Surrogate-model predictions

{"compound": "monoclinic Ga2O3", "system": "Hf_Ga–Mo_Ga center", "method": "surrogate HSE06", "E_bind (isolated defects minus complex) for (Hf_Ga–Mo_Ga) (q = +3) from Hf_Ga (q = +1) + Mo_Ga (q = +2) [eV]": -0.69}
{"compound": "wurtzite GaN", "space_group": "No. 186", "system": "C_N–Fe_i center", "method": "ML-predicted HSE06", "E_bind (isolated defects minus complex) for E_F = E_v + E_g/2 [eV]": 1.2}
{"compound": "sapphire (Al2O3)", "system": "O-site vacancy adjacent to vanadium in an interstitial position", "method": "ML-predicted HSE06", "E_bind (isolated defects minus complex) for E_F = E_v + E_g/2 [eV]": 1.85}
{"compound": "wurtzite OZn", "system": "Fe_Zn–N_O center", "method": "ML-estimated HSE06", "E_bind (isolated defects minus complex) for E_F = E_v + E_g/2 [eV]": 1}